Learned estimates of DFT results for real and hypothetical materials:

ML-r2SCAN meta-GGA run on C12H18CdN10O10P2 [P-1, #2], (02-1) slab finished: ionization energy = 6.49 eV
ML-r2SCAN meta-GGA run on indium gallium telluride (InGa2Te3) [C2/m, #12], (20-1) slab finished: ionization energy = 5.27 eV
ML-r²SCAN+rVV10 run on C12H10N2 [Pc, #7], (010) slab finished: ionization energy = 5.16 eV
ML-r2SCAN meta-GGA run on strontium niobium gallium arsenide (Sr2NbGaAs4) [I-4, #82], (114) slab finished: ionization energy = 4.16 eV
ML-r2SCAN meta-GGA run on CsCuZrS3 [Cmcm], (130) surface finished: ionization energy = 4.05 eV
ML-r²SCAN+U+rVV10 run on Ba4CaCu2O6(SiO3) [Amm2], (010) surface finished: ionization energy = 3.14 eV
ML-r2SCAN meta-GGA run on Sc2MgO4 [Pnma], (101) surface finished: ionization energy = 6.03 eV
ML-r²SCAN+rVV10 run on KAlCd4Ge2Se10 [P21/m], (100) surface finished: ionization energy = 5.60 eV